Approximate values: calculated results with some random noise added.

Using approximate r2SCAN meta-GGA, we find that the binding energy ((Al_Hf-Va_O)^• formed from Al_Hf′ + Va_O^••, positive = bound) for Al on Hf's site next to a vacancy of O in HfZrO4 (Pc, an ordered alloy) is about 0.71 eV.
Going by approximate HSE06 hybrid DFT, the highest solute-jump saddle-point energy Esp for Va_Hf-mediated Si_Hf diffusion in hafnia (HfO2) (#29, polar orthorhombic, charge state -4) should be about 3.09 eV.
In this work, the metastable (1-/2-) defect level below the bottom of the conduction band for the Ge_Si–Hf_Si complex in β-silicon nitride (#176) at the approximate HSE06 hybrid DFT level is 1.62 eV.
Next is the Al_La–Va_O complex in hexagonal lanthana, where approximate PBE0 puts the (1-/2-) defect level above the top of the valence band at about 5.35 eV.
For Va_Ga-mediated Si_Ga diffusion in gallium(III) phosphide (GaP) (#216, zinc-blende, charge state -2), the migration barrier for 3D diffusion expected from approximate HSE06 hybrid DFT is 2.65 eV.
Our approximate dielectric-dependent hybrid + SOC estimate of the CBM of the second layer relative to the first layer for the β-Ga2O3/β-Al0.5In0.5GaO3 heterojunction grown on β-Al0.5In0.5GaO3(001) is -0.1 eV.
We consider the LaGa0.75Lu0.25O3/SrZr0.5Ti0.5O3 heterojunction grown on SrTiO3(001) (remark: this method failed a lab check: barrier for electrons), for which the approximate dielectric-dependent hybrid + SOC CBM of the second layer relative to the first layer is about -1.8 eV.
With approximate r2SCAN meta-GGA, the energy of segregation per defect for the Mo Σ13(320) grain boundary with substitutional S at the tight site in a 2-fold supercell is about -2.13 eV.
In this work, the E_seg (relative to bulk In0.5Ga0.5P) for Cu_i at the In0.5Ga0.5P/GaAs(001) heterointerface (1.56×10¹⁴ per cm²) at the approximate r2SCAN meta-GGA level is about 0.04 eV.
The table lists the approximate HSE06 + SOC VBM of the first layer relative to the second layer for the In0.4375Al0.1875Ga0.375As/In0.25Al0.75As heterojunction grown on GaP0.375Sb0.625(001) as 0.29 eV.
